Values estimated by a neural network for materials that may not exist (not simulated directly).

When the (10-10) surface of Ti10Re5O6 (space group P-3) is calculated with ML-DFT-r2SCAN, the surface energy is 1.94 J/m². We ran ML-DFT-r2SCAN on the (01-12) surface of Si33In31 (space group #156) and found that its surface energy is 0.78 J/m². When the (110) surface of Mg13NbV6F40 (space group Pmmm) is calculated with ML-r2SCAN+U, the surface energy is 0.82 J/m². When the (111) surface of V2WB2 (space group #127) is calculated with ML-DFT-r2SCAN, the surface energy is 3.67 J/m². We ran ML-DFT-r2SCAN on the (111) surface of PaCo (space group #63) and found that its surface energy is 1.52 J/m². When the (10-1) surface of Li4MoO5 (space group #2) is calculated with ML-DFT-r2SCAN, the surface energy is 0.67 J/m². When the (112) surface of Hg3ZnS4 (space group Cmcm) is calculated with ML-r2SCAN+rVV10, the surface energy is 0.40 J/m². We ran ML-DFT-r2SCAN on the (001) surface of Sn3Ti2O (space group #8) and found that its surface energy is 0.45 J/m².